Estimates, from a fitted model

For each compound: ML-estimated energy gap [eV]; ML-estimated Young's modulus E [GPa]; ML-estimated isotropic shear modulus [GPa]; ML-estimated formation enthalpy [eV/atom]; ML-estimated melting point [kelvin]
Sb$_{0.2}$Bi$_{0.8}$SeBr: 1.58 28.1 11.0 -0.51 748
MgHg$_2$Cd$_2$Te$_5$: 0.95 36.4 13.7 -0.46 1059
InS$_6$PBa$_2$: 2.94 49.4 19.3 -1.4 1294
Sb2Se2.5S0.5: 1.19 36.5 15.0 -0.26 829
PrNbSe4: 1.00 67 26.1 -1.4 1517
CoZn$_3$Sb$_6$S$_{13}$: 1.42 41.2 16.3 -0.48 919
W15.3S2.7O49: 2.92 125 49.0 -2.1 1293
BeCu$_2$S$_4$Sn: 1.73 91 35.4 -0.64 1325
Rh$_4$Zn$_3$Ag$_6$O$_{12}$: 1.79 95 35.7 -0.9 1472
YRbSe$_2$: 3.23 60 24.2 -2.0 1703
Ba$_3$Se$_6$Sb$_6$N$_8$: 1.65 52 20.7 -0.35 999
YPdSb0.7As0.3: 0.28 116 44.3 -1.2 1653
Cd$_{0.8}$Cu$_{0.2}$S: 1.85 51 18.7 -0.67 1448
Cu$_{0.32}$Bi$_{1.94}$Sb$_{0.06}$Se$_3$: 0.67 43.9 17.0 -0.32 935
Cs$_{2.94}$K$_{0.06}$Sb$_2$Cl$_9$ (#62): 2.92 18.4 7.3 -1.6 866
SrMgZnN2: 2.17 156 64 -0.71 1498
BaGa2PbS6: 2.64 51 19.6 -1.1 1197
Li6MnO14Sn3Zn3: 2.60 160 63 -2.0 1459
Ta$_2$SrP$_2$O$_{11}$: 4.05 132 55 -3.0 1719
K$_{0.7}$Na$_{0.3}$BiSe$_2$: 0.86 46.7 18.7 -0.75 1051
GaBaLiF$_6$: 8.78 68 26.9 -3.5 1101
MgNaN: 2.19 122 51 -0.54 1313
InNaS$_2$O$_6$: 4.82 45.8 18.2 -1.6 873
SrLiPS$_4$: 3.80 42.6 17.1 -1.3 1145